Predictions of a model fitted to DFT for real and hypothetical materials (not simulated directly):

With ML-DFT-r2SCAN, we obtain for Ca2BiVS6(010) surface (Cmc21) (from the bulk band edges) an ionization potential (IP) of 6.51 eV.